# ML estimates for known or invented materials (not calculations)

We ran ML-r²SCAN+rVV10 on non-crystalline HfO2–Nb2O5 (79.5 mol% HfO2, 20.5 mol% Nb2O5) (remark: a learned potential made the glass) and found that its elastic modulus (E) is 122 GPa.